ML estimates (not calculations)

* Tl2Mg3Cl8 (P3121): ML-r2SCAN and r2SCAN+rVV10 static dielectric constant ε0 9.5
* CsRbTlAlO₄ (I4̄): ML-r²SCAN static dielectric constant ε0 10.9
* BiSb₃₁O₄₈ (P1): ML-r2SCANh static dielectric constant ε0 25.7
* Zn₃Ga₂Co₂Se₅S₄ (C2/c): ML-r²SCAN static dielectric constant ε0 11.8